Machine-learning estimates, not calculations

Within surrogate HSE06, the As-B pair (AsZn–BIn) in InGaZnO4 in P2/m, No. 10 (long-range-ordered alloy) (remark: shallow levels aren't counted) is found to have a transition level above valence band (+2/+1) of 1.83 eV.
Lu on Hf's site next to interstitial Ni in monoclinic HfO2 in P21/c was studied in ML-predicted HSE06 (remark: shallow levels aren't counted), where its transition level above valence band (-1/-2) equals 5.51 eV.
Within ML-HSE06, the Sr-vacancy pair (SrSi–VSi) in alpha-quartz SiO2 in P3221, No. 154 (remark: shallow levels aren't counted) is found to have a transition level above valence band (-1/-2) of 3.57 eV.
Within ML-HSE06, the Fe-vacancy pair (FeGa–VGa) in GaAs (remark: shallow levels aren't counted) is found to have a transition level above valence band (-1/-2) of 0.49 eV.
The Fe-O pair (Fe_i–O_i) in InP was studied in surrogate HSE06 (remark: shallow levels aren't counted), where its transition level above valence band (+1/0) equals 0.99 eV.
The As-As pair (AsGa–AsN) in GaN was studied in ML-HSE06 (remark: shallow levels aren't counted), where its transition level above valence band (+2/0) equals 2.35 eV.
The Sc-vacancy pair (ScMo–VMo) in 2H-MoS2 was studied in estimated HSE06 (remark: shallow levels aren't counted), where its transition level above valence band (0/-1) equals 0.01 eV.
Within estimated HSE06, the Y-Zr pair (Y_Zr–Zr_i) in monoclinic ZrO2 in P21/c, No. 14 (remark: shallow levels aren't counted) is found to have a transition level above valence band (+2/+1) of 3.65 eV.
The Ta-Ti pair (TaGa–TiGa) in beta-Ga2O3 was studied in ML-predicted HSE06 (remark: shallow levels aren't counted), where its transition level above valence band (+1/0) equals 3.91 eV.
Within ML-estimated HSE06, the Sn-Cu pair (Sn_C–Cu_i) in diamond (C) (remark: shallow levels aren't counted) is found to have a transition level above valence band (0/-1) of 4.07 eV.
Ag on W's site next to O on S's site in 2H-WS2 in P63/mmc was studied in ML-HSE06 (remark: shallow levels aren't counted), where its transition level above valence band (0/-1) equals 0.36 eV.
The B-N pair (B_Si–N_i) in 4H-SiC was studied in surrogate HSE06 (remark: shallow levels aren't counted), where its transition level above valence band (-1/-2) equals 2.83 eV.
Within surrogate HSE06, the O-Ti pair (OY–TiY) in C-type Y2O3 (remark: shallow levels aren't counted) is found to have a transition level above valence band (-2/-3) of 4.3 eV.
The Be-Si pair (BeHf–SiHf) in hafnon (HfSiO4) was studied in surrogate HSE06 (remark: shallow levels aren't counted), where its transition level above valence band (-1/-2) equals 1.69 eV.
The Ca-Be pair (Ca_La–Be_i) in rhombohedral perovskite LaAlO3 was studied in estimated HSE06 (remark: shallow levels aren't counted), where its transition level above valence band (+1/-1) equals 4.96 eV.
The Sc-Ti pair (ScSi–TiSi) in β-Si3N4 was studied in ML-predicted HSE06 (remark: shallow levels aren't counted), where its transition level above valence band (0/-1) equals 0.6 eV.
The Be-W pair (BeZr–WHf) in HfZrO4 in Pc, No. 7 (long-range-ordered alloy) was studied in estimated HSE06 (remark: shallow levels aren't counted), where its transition level above valence band (-5/-6) equals 5.52 eV.
The C-Si pair (CCd–SiCd) in CdTe was studied in ML-predicted HSE06 (remark: shallow levels aren't counted), where its transition level above valence band (+2/0) equals 1.25 eV.
As on N's site next to Nb on Al's site in wurtzite AlN in P63mc was studied in ML-estimated HSE06 (remark: shallow levels aren't counted), where its transition level above valence band (-1/-2) equals 5.52 eV.
Within ML-estimated HSE06, the Ni-vacancy pair (NiB–VB) in h-BN (remark: shallow levels aren't counted) is found to have a transition level above valence band (-1/-2) of 3.34 eV.
Within ML-estimated HSE06, the Cd-N pair (Cd_Ca–N_i) in CaF2 in Fm-3m, No. 225 (remark: shallow levels aren't counted) is found to have a transition level above valence band (0/-1) of 4.4 eV.
Within estimated HSE06, the As-Zr pair (AsAl–ZrAl) in corundum (Al2O3) (remark: shallow levels aren't counted) is found to have a transition level above valence band (-1/-2) of 6.86 eV.
Within ML-HSE06, the In-Mn pair (InGa–MnGa) in GaP (remark: shallow levels aren't counted) is found to have a transition level above valence band (0/-1) of 0.64 eV.
Ca incorporated on the In sublattice adjacent to a vanadium interstitial in c-In2O3 was studied in ML-estimated HSE06 (remark: shallow levels aren't counted), where its transition level above valence band (+2/+1) equals 2.42 eV.